Surrogate-model predictions

## Si3Ge(112) (P-4m2) [diamond structure (110)] deposited on CaZrO3(100) (Pnma)
surrogate r²SCAN+rVV10 results
work per unit area to separate the interface into two free surfaces: 1.9 J m⁻²